| crystal | space group | method | result |
|---|---|---|---|
| orthorhombic V₃Zn₂Sn | Cmmm | ML-r2SCAN | elastic modulus c12 64 GPa |
| tetragonal TaW₄Cu₅ | P4/mmm | ML-r2SCAN | Poisson's ratio 0.32 |
| La10Sb2Te5P3 | F-43m | ML-r2SCAN | R(450 nm) 31 % |
| monoclinic Si₁₂H₁₄Cl₄CuF₂As₂ | P2₁/c | ML-r²SCAN+rVV10 shifted to the HSE06 gap | direct optical absorption onset E_onset at 10 μm⁻¹ 3.8 eV |